Surrogate-model predictions

Formula	Symmetry	Case	Theory	Result
4H-SiC	-	Mo atom occupying a Si lattice site neighboring a Cl atom occupying a C lattice site	ML-predicted HSE06	binding energy (positive if they attract) (Cl_C(+3) + Mo_Si(0) → Cl_C–Mo_Si(+3)) 0.97 eV
wurtzite GaN	P63mc	Ca on Ga's site next to Ti on Ga's site	surrogate HSE06	binding energy (positive if they attract) (Ca_Ga(-1) + Ti_Ga(+1) → Ca_Ga–Ti_Ga(0)) 0.73 eV
zincite (ZnO)	-	H at an interstitial site neighboring a Ca atom occupying a Zn lattice site	estimated HSE06	binding energy (positive if they attract) (Fermi level at mid-gap) 0.23 eV
alpha-quartz GeO₂	-	Li at an interstitial site neighboring an Y atom occupying a Ge lattice site	estimated HSE06	binding energy (positive if they attract) (Y_Ge(0) + Li_i(+1) → Y_Ge–Li_i(+1)) 0.65 eV